At the ML-DFT (r2SCAN) level, amorphous SiO2/HfO2 with a mixed-oxide dipole layer (75% Sr, 25% Al) (remark: a learned potential made the glass; this method failed a lab check; the HfO2 is largely crystalline) shows a threshold voltage shift of -0.89 V. According to ML-DFT (r2SCAN), amorphous SiO2/HfO2 with a mixed-oxide dipole layer (50% Ca, 50% Sc) (remark: a learned potential made the glass; this method failed a lab check; the HfO2 is largely crystalline) has a threshold voltage shift of -0.52 V.